Values estimated by a neural network for possibly hypothetical materials (not simulated directly)

Calculations on V on Ga's site in Ga3AlP4 (P-43m) (in the growth that favours it most) with ML-r2SCAN+rVV10 with HSE06 band edges (remark: further charges may be stable) yield a midgap formation energy of 1.57 eV.
Calculations on a Zr dopant on an Y site (Zr_Y) in YSi3N5 (P212121, No. 19) (at the chemical potential limit most favorable to the defect) with ML-r2SCAN with HSE06 band edges (remark: further charges may be stable) yield a midgap formation energy of 1.51 eV.
With ML-r2SCAN+rVV10 with HSE06 band edges, we obtain for a Tl dopant on a Cd site (Tl_Cd) in Cu2CdGeTe2Se2 (Fmm2, No. 42) (at the chemical potential limit most favorable to the defect) (remark: further charges may be stable) a midgap formation energy of 0.68 eV.
Calculations on the Na vacancy (V_Na) in K2Na14Sn3O14 (Immm, No. 71) (at the chemical potential limit most favorable to the defect) with ML-r2SCAN with HSE06 band edges (remark: further charges may be stable) yield a midgap formation energy of 0.84 eV.
Calculations on interstitial As in Cd3AlAs3 (I-4) (in the growth that favours it most) with ML-r2SCAN+rVV10 with HSE06 band edges (remark: further charges may be stable) yield a midgap formation energy of 2.12 eV.
With ML-r2SCAN with HSE06 band edges, we obtain for a C dopant on a P site (C_P) in γ-Li3PS4 (at the chemical potential limit most favorable to the defect) (remark: further charges may be stable) a midgap formation energy of 1.58 eV.
With ML-r2SCAN+rVV10 with HSE06 band edges, we obtain for I on S's site in SrS3 (P-421m) (in the growth that favours it most) (remark: further charges may be stable) a midgap formation energy of 1.81 eV.
With ML-r2SCAN with HSE06 band edges, we obtain for interstitial Sr (Sr_i) in Sr2Ge (Pnma, No. 62) (at the chemical potential limit most favorable to the defect) (remark: further charges may be stable) a midgap formation energy of 2.11 eV.